Approximate values from a learned model for known or invented materials (not first-principles results):

## Y3Si3Ag8Pt2 (P-31m)
ML-r2SCAN results
spectral reflectance R(λ) at 450 nm: 45.3 %